Surrogate-model predictions.

crystal	symmetry	system	functional	heat-capacity-weighted anharmonic phonon linewidth as a percentage of frequency
Li3InS3	P21/c	at 300 K	ML-r²SCAN	4.7
cadmium copper tungsten oxide (Cd₇CuWO₁₁)	R3	T/K = 300	ML-r²SCAN	5.1
MgSe₂O₅	Pbcn	T/K = 300	ML-r²SCAN	2.3
Cu₂CaGeTe₃Se	Cm	T/K = 300	ML-r2SCAN+rVV10	3.5